# Neural-network predictions for real and hypothetical materials

Calculations on CdHgGe2P2N2 (R-3m) with ML-DFT-HSE06 yield an estimated energy gap of 0.35 eV. With ML-DFT-HSE06, we obtain for Li4BiTa2SbS12 (Pc) an estimated energy gap of 1.42 eV. With ML-DFT-HSE06, we obtain for ZnGe2O5 (Fdd2) an estimated energy gap of 4.07 eV. With ML-DFT-HSE06, we obtain for Ca2PdTiO5 (P4/mmm) an estimated energy gap of 1.81 eV. With ML-DFT-HSE06, we obtain for LaAg10Sn2Te10P3O6 (P1) an estimated energy gap of 0.84 eV. With ML-DFT-HSE06, we obtain for NaHfAs3O10 (P2_12_12_1) an estimated energy gap of 5.48 eV. Calculations on InRh2F9 (P321) with ML-DFT-HSE06 yield an estimated energy gap of 3.58 eV. Calculations on Cs2MnAuCl6 (I4/mmm) with ML-DFT-HSE06 yield an estimated energy gap of 0.66 eV.